crystal, symmetry, method, crystal binding energy relative to isolated atoms [eV/atom]
Ga19 Mg3 Pt4 Sr1, "P6_3/mcm, #193", ML-r²SCAN, 3.44
Ag1 Sc4, "I4/mmm, #139", ML-r²SCAN, 3.86
Sr3O2Cl, P-3m1, ML-r²SCAN, 4.71
Li1 O4 V2, "Pmmn, #59", ML-r²SCAN, 5.77
BaCaTa3Ga2Rh14, P4/mmm, ML-r²SCAN, 5.74
Ac5 Rh2 S8 Te4, "R-3m, #166", ML-r²SCAN, 4.94
CrCo2As, P4/mmm, ML-r²SCAN, 3.93
Al3V6Zn6Ga5, Pmm2, ML-r²SCAN, 3.33
NaLi5MgTe4, R3m, ML-r²SCAN, 2.93
Au3 Bi1 Sb3 Y3, "R3c, #161", ML-r²SCAN+rVV10, 4.46
Ca2RhIrGe2, Ibam, ML-r²SCAN, 4.87
As1 C2 Sb1 Zr4, "P-6m2, #187", ML-r²SCAN, 6.45
Ag2 Au1 Sr2, "C2/m, #12", ML-r²SCAN, 2.99
Ca2 Pt1 Rh1, "Cc, #9", ML-r²SCAN, 4.41
Ga1 Rb1 Se3, "R-3, #148", ML-r²SCAN+rVV10, 3.22
Cl5 H20 Hg2 I8 N1, "P2_1, #4", ML-r²SCAN+rVV10, 2.33
Hf4 N10 Pu2 Si1, "Pnma, #62", ML-r²SCAN+rVV10, 6.82
Rb2BaUTe4, P2/m, ML-r²SCAN+rVV10, 3.92
Be1 Mg4 Se8 Zn3, "R-3, #148", ML-r²SCAN+rVV10, 3.48
Ag5 Co1 H8, "Cmmm, #65", ML-r²SCAN, 2.50
Ga2 In1 Sb4, "Cmmm, #65", ML-r²SCAN, 2.64
Fe1 Pd1 Sc4, "C2/c, #15", ML-r²SCAN, 4.43
Cu1 Pd2 Y3, "P4/mmm, #123", ML-r²SCAN, 4.75
As4 Nb1 Zr1, "P-1, #2", ML-r²SCAN, 4.69